Learned estimates of DFT results (not calculations)

ML-r2SCAN+U gives monoclinic MnVF5 (C2/c, no. 15) an incompressibility K of 84 GPa. ML-DFT-r2SCAN predicts that orthorhombic La2PtCuSn4 (Amm2, no. 38) has an incompressibility K of 79 GPa. ML-DFT-r2SCAN gives Pd5Sn2Ag2 (Cmce) an incompressibility K of 132 GPa. ML-DFT-r2SCAN gives orthorhombic Y2AgIrGa4 (Amm2, no. 38) an incompressibility K of 102 GPa. ML-DFT-r2SCAN gives monoclinic ZrAsO4F (C2/m, no. 12) an incompressibility K of 125 GPa. ML-r2SCAN+U gives orthorhombic Ti2SnTaS8 (Cmmm, no. 65) an incompressibility K of 40 GPa. ML-r2SCAN+rVV10 gives Mg2CaLa3Sb4 (P-4m2) an incompressibility K of 52 GPa. ML-DFT-r2SCAN predicts that hexagonal Ti4InSi2Se (P-6m2, no. 187) has an incompressibility K of 115 GPa. ML-r2SCAN+U predicts that orthorhombic Sr2FePO6 (Cccm, no. 66) has an incompressibility K of 142 GPa. ML-DFT-r2SCAN gives Ba3Au2Al2 (Immm) an incompressibility K of 30 GPa. ML-r2SCAN+rVV10 gives triclinic SrSbS2F (P-1, no. 2) an incompressibility K of 31 GPa. ML-DFT-r2SCAN gives tetragonal La2PdPt3Si4 (P-4m2, no. 115) an incompressibility K of 148 GPa. ML-DFT-r2SCAN predicts that tetragonal Hf7Fe4Au2 (P4/mmm, no. 123) has an incompressibility K of 142 GPa. ML-DFT-r2SCAN predicts that tetragonal Ta5B2S (I4/mcm, no. 140) has an incompressibility K of 258 GPa. ML-DFT-r2SCAN gives hexagonal SrSc6Bi4 (P-6m2, no. 187) an incompressibility K of 57 GPa. ML-DFT-r2SCAN gives Na3La9O3(GaO3)8 (P-62m) an incompressibility K of 132 GPa.